amorphous Si69Mg31 oxynitride with 17% N was studied in ML-r2SCAN with HSE06's shift (remark: a learned potential made the glass; this method failed a lab check), where its refractive index n at λ = 633 nm equals 1.633.
Within ML-r2SCAN with HSE06's shift, amorphous Co85Zr15 oxide (remark: a learned potential made the glass; this method failed a lab check) is found to have a refractive index n at λ = 633 nm of 2.094.